ScTi3Sb2 (No. 107) was studied in ML-r2SCAN, where its specific heat c_v at 298 K equals 0.322 J g⁻¹ K⁻¹. Within ML-r2SCAN, Pb3Ca2O8 (No. 5) is found to have a specific heat c_v at 298 K of 0.321 J g⁻¹ K⁻¹. Within ML-r2SCAN, Mg2Pd5Cd (Pbam) is found to have a specific heat c_v at 298 K of 0.273 J g⁻¹ K⁻¹. Within ML-r2SCAN+U, ScTi2SnO6 (No. 1) is found to have a specific heat c_v at 298 K of 0.547 J g⁻¹ K⁻¹. Mg2La2NiTe2O12 (No. 148) was studied in ML-r2SCAN+U, where its specific heat c_v at 298 K equals 0.428 J g⁻¹ K⁻¹. Within ML-r2SCAN, Sr3Ca2Si2N6 (No. 15) is found to have a specific heat c_v at 298 K of 0.506 J g⁻¹ K⁻¹. Bi3MnO6 (P1) was studied in ML-r2SCAN+U, where its specific heat c_v at 298 K equals 0.269 J g⁻¹ K⁻¹. Sr3(BO3)As (No. 194) was studied in ML-r2SCAN, where its specific heat c_v at 298 K equals 0.393 J g⁻¹ K⁻¹. Within ML-r2SCAN, Mn9S2 (Cmcm) is found to have a specific heat c_v at 298 K of 0.456 J g⁻¹ K⁻¹. Ga3NbO7 (No. 62) was studied in ML-r2SCAN, where its specific heat c_v at 298 K equals 0.492 J g⁻¹ K⁻¹. Mn2SnO4 (No. 70) was studied in ML-r2SCAN, where its specific heat c_v at 298 K equals 0.478 J g⁻¹ K⁻¹. Within ML-r2SCAN, AuGe2 (No. 225) is found to have a specific heat c_v at 298 K of 0.213 J g⁻¹ K⁻¹. Th2S(AsS4)2 (No. 64) was studied in ML-r2SCAN, where its specific heat c_v at 298 K equals 0.331 J g⁻¹ K⁻¹. Zr6Ga10Co3Ir (No. 150) was studied in ML-r2SCAN, where its specific heat c_v at 298 K equals 0.290 J g⁻¹ K⁻¹. InBN2 (No. 33) was studied in ML-r2SCAN, where its specific heat c_v at 298 K equals 0.389 J g⁻¹ K⁻¹. Within ML-r2SCAN, K3Fe(CN)4 (No. 161) is found to have a specific heat c_v at 298 K of 0.828 J g⁻¹ K⁻¹.